Neural-network predictions (not calculations)

ML-DFT-r2SCAN run on K12BaY13SbO25 in R3, neutral O vacancy, O-rich finished: E_form = 6.91 eV
ML-DFT-r2SCAN run on VNiP in P-62m, neutral V vacancy, V-rich finished: E_form = 1.56 eV
ML-DFT-r2SCAN run on potassium barium phosphate (KBaPO4) in P-4, No. 81, neutral P vacancy (V_P), P-rich chemical potentials finished: E_form = 12.63 eV
ML-DFT-r2SCAN run on cobalt aluminate spinel, neutral O vacancy (V_O), O-rich chemical potentials finished: E_form = 6.47 eV
ML-DFT-r2SCAN run on CaMo3Tc3Ge6 in P6mm, neutral Ca vacancy, Ca-rich finished: E_form = 2.73 eV
ML-DFT-r2SCAN run on Zr3Sc3Nb3B12C in Cmc21, No. 36, neutral Nb vacancy (V_Nb), Nb-rich chemical potentials finished: E_form = 4.76 eV
ML-r²SCAN+U run on Zn2CoWO6 (zinc cobalt tungsten oxide) in P21/c, No. 14, neutral Zn vacancy (V_Zn), Zn-rich chemical potentials finished: E_form = 4.64 eV
ML-DFT-r2SCAN run on Rb2CdO2 (rubidium cadmium oxide) in Pbcn, No. 60, neutral O vacancy (V_O), O-rich chemical potentials finished: E_form = 3.18 eV
ML-DFT-r2SCAN run on intermetallic TiNb4 in C2/m, No. 12, neutral Nb vacancy (V_Nb), Nb-rich chemical potentials finished: E_form = 2.53 eV
ML-DFT-r2SCAN run on Sr3Pd2Sb3 (strontium palladium antimonide) in Cmcm, No. 63, neutral Sb vacancy (V_Sb), Sb-rich chemical potentials finished: E_form = 2.17 eV
ML-DFT-r2SCAN run on Mo4Nb3 in Imm2, neutral Nb vacancy, Nb-rich finished: E_form = 3.45 eV
ML-DFT-r2SCAN run on Sr2Cu2MgO2S2 in I4/mmm, No. 139, neutral O vacancy (V_O), O-rich chemical potentials finished: E_form = 5.74 eV
ML-DFT-r2SCAN run on intermetallic LaMn2Ga2 in I4/mmm, No. 139, neutral Mn vacancy (V_Mn), Mn-rich chemical potentials finished: E_form = 1.27 eV
ML-r²SCAN+rVV10 run on RbYGeS3 in P21/m, No. 11, neutral Rb vacancy (V_Rb), Rb-rich chemical potentials finished: E_form = 3.23 eV
ML-r²SCAN+rVV10 run on Mg15ZnS16 in Cmm2, neutral S vacancy, S-rich finished: E_form = 4.61 eV
ML-r²SCAN+rVV10 run on BaTaCrCu2AgS7 in P-1, No. 2, neutral S vacancy (V_S), S-rich chemical potentials finished: E_form = 1.93 eV